Dy₂OS₂ in P2₁/c by ML-r2SCAN => vibrational free energy at 1000 K -333 meV atom⁻¹
Lu₂OS₂ in P2₁/c by ML-r2SCAN => vibrational free energy at 1000 K -333 meV atom⁻¹
SnMgGe₂SbAs₅ in R3m by ML-r2SCAN+rVV10 => vibrational free energy at 1000 K -429 meV atom⁻¹
MgBaSi in Pnma by ML-r2SCAN => vibrational free energy at 1000 K -418 meV atom⁻¹